Estimates for ideal, clean interfaces

| formula | functional | remark | work of separation [J/m²] |
|---|---|---|---|
| C-terminated ditungsten carbide (110) (ζ-Fe2N type) covered by CuZn(110) | ML-estimated r2SCAN+rVV10 | this method has passed no lab check, and failed one on pairs that react | 2.65 |
| TmTl(111) (Pm-3m) grown on LaZn$_{5}$(11-21) (P6/mmm) | ML-estimated r2SCAN+rVV10 | - | 2.14 |
| cobalt(10-10) (P6$_{3}$/mmc) grown on ThNi$_{2}$(10-11) (P6/mmm) | ML-estimated r2SCAN+rVV10 | - | 3.54 |
| Pbcn Mo2C(101) on Imm2 SrSi6N8(110) | ML-estimated r2SCAN+rVV10 | this method failed a lab check: work of separation | 3.39 |